{"formula": "Sr2MgAl3", "sg": "Cm", "xc": "ML-r²SCAN", "Young modulus [GPa]": 71}